However they are worded, all statements below give machine-learned estimates of the named method's results, not calculations or measurements. Some random noise has been added.

For a system consisting of the defect in diamond cubic Si (Fd-3m) made by adding the Al_i defect to a vacant site bordered by four B in substitutional positions, the ML-predicted HSE06 hybrid DFT neutral-interstitial binding energy is about 4.9 eV.
The ML-predicted HSE06 hybrid DFT data give the association energy for neutral defects (> 0 is attractive) for the Zr_Ge–Nb_i complex in α-Ge as 1.6 eV.
For the vacancy-centred CN2V cluster in Si, we find the ML-predicted HSE06 hybrid DFT vacancy-dopant cluster binding energy (amount by which the neutral cluster lies below all its isolated neutral parts) to be 5.20 eV.
For a nearest-neighbor Cr_i–N_i pair in Si-I, the E_bind for neutral defects (energy cost of separating the pair) at the ML-predicted HSE06 hybrid DFT level of theory is about 2.1 eV.
We report the ML-predicted HSE06 hybrid DFT binding energy (positive = bound) for neutral defects for a substitutional Pd atom adjacent to vanadium in an interstitial position in diamond cubic silicon (Fd-3m) as about 2.0 eV.
For the E$_{b}$ (isolated defects minus complex) for neutral pair from neutral constituents of a Ba–B defect pair (Ba$_{\mathrm{Ge}}$–B$_{\mathrm{i}}$) in α-Ge, ML-predicted HSE06 hybrid DFT yields 2.3 eV.
For reference, the ML-predicted HSE06 hybrid DFT binding energy (positive if they attract) (between neutral defects) for a substitutional Br impurity adjacent to a substitutional Se impurity in Si-I is 2.22 eV.
Q: What is the ML-predicted HSE06 hybrid DFT interstitial trapping energy for an interstitial sodium atom added to a vacancy whose nearest neighbours include one Te in elemental silicon-I (remark: all defects neutral)? A: 2.3 eV.
For the interstitial binding energy (relative to the existing neutral cluster and a distant neutral interstitial, positive if bound) of the hafnium interstitial attached to the dopant-decorated vacancy GaV in diamond cubic Si (Fd-3m), ML-predicted HSE06 hybrid DFT yields about 2.9 eV.
